Estimates, from a fitted model

# ML-estimated compression modulus [GPa]; ML-estimated mean atomic volume [Å³/atom]; ML-estimated highest optical mode frequency [cm^-1]
V2TaAl intermetallic: 170 15.21 383
Be12Ti0.1V0.9: 130 8.55 864
Tl4As2O7: 27 18.73 789
Cr2InC0.81N0.19: 160 12.74 688
Eu(NiSb3)4: 80 23.0 226
Mg3P4O13: 110 10.91 1224
Zn2Mo3C0.2N0.8: 220 13.22 657
Na2CoF5 (sodium cobalt fluoride): 40 12.60 587
Pt0.97Se0.3S1.7: 50 18.70 346
FeRh2I3Cl6O27: 26 14.81 1119
KSr2Sb7 (potassium strontium antimonide): 27 32.7 180
RhSeAs: 150 17.35 295
Fe0.98Te0.33Se0.67: 34 20.0 275
LaMn2 intermetallic: 55 20.3 235
barium pyroarsenate: 52 16.70 916
YbFe2S2 (ytterbium iron sulfide): 77 16.51 362
CeRh2Co2C (cerium rhodium cobalt carbide): 180 13.63 525
AgBiSi3O8: 72 13.75 1130
ErZnAg2F7 (erbium zinc silver fluoride): 71 13.81 543
K0.664Rb0.166Fe1.72Se2: 23 24.1 308
NiSnTe (nickel tin telluride): 80 20.9 211
Mn2.41Cr0.036Ga0.324O4 (manganese chromium gallium oxide): 180 10.18 665
CaBrCl0.03F0.97: 37 20.5 354
TeCl2O10: 15 14.84 1297